Output of a DFT surrogate for known or invented materials (not simulated directly):

amorphous Fe41Si27Ta27Co5 / ML-r2SCAN (remark: a learned potential made the glass) / formation energy -0.13 eV/atom
amorphous Al₃₂.₆Hf₈.₁O₄₇.₄N₁₁.₉ / ML-r2SCAN+rVV10 (remark: a learned potential made the glass) / formation energy -2.91 eV/atom
Ca0.5Pb0.5Zr0.25Ti0.75O3/K0.5Na0.5Ta0.5Nb0.5O3 on BaZr0.5Sn0.5O3(001) / an ML model of a dielectric-dependent hybrid + SOC (remark: this method failed a lab check) / electron barrier from the first layer into the second -0.25 eV
C₁₀H₁₂N₂O₇ (space group P1, no. 1), H–C antisite pair, charge: 0 / ML-r2SCAN / energy to exchange two nearby atoms 0.63 eV